Every entry in this file is a machine-learned estimate of what the listed functional would return, not a calculated or measured result. Some random noise has been added.

This section concerns Cu(111) in contact with Cu2O(111) across an interface containing 7.5e14 atoms/cm² of C (remark: not checked against measurements), whose relaxed work of separation (cost per unit area of detaching the film, with the impurity on the more favourable face) in surrogate r2SCAN is 0.79 J m⁻².
For an overlayer of Pt(111) on ZnO(10-10) with O at an areal density of 9.0 nm^-2 at the buried interface (remark: not checked against measurements), the relaxed adhesion energy (work per area to split the interface, minimized over which surface keeps the impurity) at the surrogate r2SCAN level of theory is 0.43 J m⁻².
For the Cu(001)-on-V-ended V2AlC(0001) interface carrying C at 5.0 atoms per nm² (remark: not checked against measurements), the relaxed film-substrate work of separation at the surrogate r2SCAN level of theory is about 3.80 J m⁻².
For MoC(10-10) covered first with Ti impurities at 2.7e14 cm⁻² and then with RuAl(110) (remark: this method has passed no lab check, and failed one on pairs that react), we find the surrogate r2SCAN+rVV10 interfacial work of separation to be 3.2 J m⁻².
The surrogate r2SCAN result for the relaxed separation work (lower of the values for leaving the impurity on the film or on the substrate) of an overlayer of Cu(111) on N-ended tungsten carbide-type TaN(10-12) with C at an areal density of 11.7 nm^-2 at the buried interface (remark: not checked against measurements) is 1.9 J m⁻².
In surrogate r2SCAN, the work of separation (relaxed, with the impurity staying on whichever surface gives the lower energy) associated with Ca(001) on B-ended ZrB2(0001) with 7.7e14 P atoms per square centimetre trapped beneath the film (remark: not checked against measurements) is about 0.85 J m⁻².
With exchange and correlation described by surrogate r2SCAN+rVV10, the work of separation after relaxation for the Pt(001)/Pd-ended PdCoO2(0001) interface with 12.2 atoms of H per square nanometre (remark: this method has passed no lab check, and failed one on pairs that react) is about 3.6 J m⁻².
Applied to Sb(0001) on Nb-ended NbB2(0001) with S at an areal density of 7.4 nm^-2 trapped beneath the film (remark: this method has passed no lab check, and failed one on pairs that react), surrogate r2SCAN+rVV10 gives the relaxed interfacial work of separation as 0.5 J m⁻².
At the surrogate r2SCAN level, the interfacial work of separation for Au(111) in contact with Sr-ended SrVO3(001) across an interface containing N at 3.4 atoms per nm² (remark: not checked against measurements) is about 1.02 J m⁻².
The short answer is that the surrogate r2SCAN separation energy per unit area (after relaxation, impurity kept on the side that minimizes the energy) for AlPO4(10-12) covered first with O at a dose of 7.4e14 cm^-2 and then with Pb(111) (remark: not checked against measurements) is 0.6 J m⁻².
Modelling NbN(001) coated with NiAl(110), with 1.2e15 Cl atoms per square centimetre at the boundary (remark: this method has passed no lab check, and failed one on pairs that react) with surrogate r2SCAN+rVV10, one finds that the relaxed separation energy per unit area is 2.13 J m⁻².
As for GaN(10-10) coated with Nb(110), with 8.4e14 C atoms per square centimetre at the boundary (remark: this method failed its lab check), the relaxed separation work (lower of the values for leaving the impurity on the film or on the substrate) with surrogate r2SCAN+rVV10 comes out at 2.3 J m⁻².
We report the surrogate r2SCAN+rVV10 interfacial work of separation for Rh(111) on PtSi(011) with F at a coverage of 1/4 ML where the two meet (remark: this method has passed no lab check, and failed one on pairs that react) as 1.4 J m⁻².
